Predictions of a model fitted to DFT for real and hypothetical materials (not calculations)

ML-r²SCAN with HSE06's shift run on melt-quenched amorphous 67SiO2-14CaO-11GeO2-8MgO (mol%) (remark: a learned potential made the glass; this method failed a lab check) finished: predicted Tauc gap = 5.94 eV
ML-r²SCAN with HSE06's shift run on amorphous Hf52Zn38Ta10 oxide (remark: a learned potential made the glass; this method failed a lab check) finished: predicted Tauc gap = 4.82 eV
ML-r²SCAN with HSE06's shift run on amorphous Si84Ba10Mn6 oxide (remark: a learned potential made the glass; this method failed a lab check) finished: predicted Tauc gap = 5.25 eV
ML-r²SCAN with HSE06's shift run on melt-quenched amorphous 62SiO2-23ZnO-15HfO2 (mol%) (remark: a learned potential made the glass; this method failed a lab check) finished: predicted Tauc gap = 5.50 eV